{"formula": "Si0.71B0.18Ca0.11O0.9N0.6 glass", "xc": "ML-r2SCAN", "remark": "a learned potential made the glass", "static k value": 6.5}
{"formula": "69.5P2O5-30.5TiO2 glass (mol%)", "xc": "ML-r2SCAN", "remark": "a learned potential made the glass", "static k value": 8}
{"formula": "amorphous Ge33P30Se37", "xc": "ML-r2SCAN", "remark": "a learned potential made the glass", "static k value": 15}
{"formula": "amorphous Na72Hf24Si4 oxide", "xc": "ML-r2SCAN", "remark": "a learned potential made the glass", "static k value": 10}
{"formula": "Si0.41Ge0.32Al0.27O1.356N0.339 glass", "xc": "ML-r2SCAN", "remark": "a learned potential made the glass", "static k value": 6.8}
{"formula": "Ge28P28S44 glass", "xc": "ML-r2SCAN", "remark": "a learned potential made the glass", "static k value": 11}
{"formula": "48.5ZrO2-21.2Ta2O5-30.3TiO2 glass (mol%)", "xc": "ML-r2SCAN", "remark": "a learned potential made the glass", "static k value": 23}
{"formula": "amorphous Zr64Sb29Sc7 oxide", "xc": "ML-r2SCAN", "remark": "a learned potential made the glass", "static k value": 19}